Crystal & Symmetry & Theory & Hydrostatic bulk modulus [GPa] \\
\hline
Ru3Sn4In3Ti4 & R3m & ML-r²SCAN & 117 \\
Sc6Re16Si7 & Fm-3m & ML-r²SCAN & 237 \\
Yb2Mg3Si4 & C2/m & ML-r²SCAN & 62 \\
Al3Nb12W & C2 & ML-r²SCAN & 175 \\
Ti3Rh2Y2Sr3O15 & Cmmm & ML-r2SCAN+U & 192 \\
CdMg4O5 & P3m1 & ML-r2SCAN+U & 124 \\
W4CuP & P4/mcc & ML-r²SCAN & 281 \\
Al4Cd5Au6O20 & Pc & ML-r²SCAN & 121 \\
PaCsBr3 & C2/m & ML-r2SCAN+U+rVV10 & 16 \\
Y2Sb2O & Cmcm & ML-r2SCAN+rVV10 & 65 \\
Zn2SnCa2 & Immm & ML-r²SCAN & 45 \\
CaBa3Ge2O6 & P-3m1 & ML-r²SCAN & 72 \\
Gd2CaO4 & P1 & ML-r²SCAN & 117 \\
Ba2YZn2Ga2 & R-3m & ML-r²SCAN & 23 \\
Co2LaB2N & I4/mmm & ML-r²SCAN & 198 \\
YLi3P2 & P-3m1 & ML-r2SCAN+rVV10 & 64 \\
Zn2Ti4Ni & I4/mmm & ML-r²SCAN & 129 \\
Cu5Pd6Ta & Pmmm & ML-r²SCAN & 184 \\
NbNaO3 & Amm2 & ML-r²SCAN & 129 \\
Ni3Au & I4/mmm & ML-r²SCAN & 189 \\
Al2(HPO3)3 & P63/m & ML-r²SCAN & 29 \\
MgLa5S8 & I-4 & ML-r²SCAN & 73 \\
AuZn2Al14Sc4Y & P3m1 & ML-r²SCAN & 91 \\
GaAg9Ca2 & P4/mmm & ML-r²SCAN & 73 \\
La15Ca10Se18S12 & C2/m & ML-r2SCAN+rVV10 & 57 \\
Rh3PdZr5N3 & C2/c & ML-r²SCAN & 205 \\
CoRe2O8·4H2O & P-1 & ML-r2SCAN+U & 25 \\
LiNaSe & P4/nmm & ML-r²SCAN & 34 \\
RuMo4Zr5 & Cc & ML-r²SCAN & 162 \\
PrCo3P2 & Pmmn & ML-r²SCAN & 154 \\
C22H18Rb4N4O8 & P-1 & ML-r2SCAN+rVV10 & 15 \\
Ti4GeC2As & P-6m2 & ML-r²SCAN & 171 \\